Machine-learning estimates, not calculations

- wurtzite ZnO (P63mc), Al on Zn's site next to P on O's site: ML-HSE06 (remark: shallow levels aren't counted) (+2/+1) defect level above the top of the valence band 0.41 eV
- monoclinic HfO2 (No. 14), Cd_Hf-Mg_Hf complex: ML-predicted HSE06 (remark: shallow levels aren't counted) (0/-1) defect level above the top of the valence band 1.01 eV
- 4H-SiC, Pd_Si-Ti_Si complex: estimated HSE06 (remark: shallow levels aren't counted) (0/-1) defect level above the top of the valence band 1.14 eV
- Cu2O (Pn-3m), As on Cu's site next to Si on O's site: estimated HSE06 (remark: shallow levels aren't counted) (+1/0) defect level above the top of the valence band 1.2 eV
- wurtzite AlN (No. 186), Fe_Al-Y_Al complex: ML-HSE06 (remark: shallow levels aren't counted) (+1/0) defect level above the top of the valence band 0.55 eV
- β-Ga2O3, Ti_Ga-H_i complex: ML-estimated HSE06 (remark: shallow levels aren't counted) (+2/+1) defect level above the top of the valence band 3.12 eV
- rhombohedral perovskite AlLaO3, Sn_La-Ni_i complex: ML-HSE06 (remark: shallow levels aren't counted) (+2/+1) defect level above the top of the valence band 3.03 eV
- anatase TiO2 (I41/amd), As on Ti's site next to Nb on Ti's site: ML-HSE06 (remark: shallow levels aren't counted) (+2/0) defect level above the top of the valence band 3.26 eV
- α-Al2O3 (R-3c), In on Al's site next to interstitial H: estimated HSE06 (remark: shallow levels aren't counted) (+1/-1) defect level above the top of the valence band 5.28 eV
- bixbyite In2O3, Al_In-Li_In complex: ML-predicted HSE06 (remark: shallow levels aren't counted) (+2/+1) defect level above the top of the valence band 0.39 eV
- wurtzite BeO, Ca_Be-Cl_O complex: ML-predicted HSE06 (remark: shallow levels aren't counted) (+3/+2) defect level above the top of the valence band 0.16 eV
- beta-Si3N4 (No. 176), O_N-P_N complex: surrogate HSE06 (remark: shallow levels aren't counted) (+2/+1) defect level above the top of the valence band 0.25 eV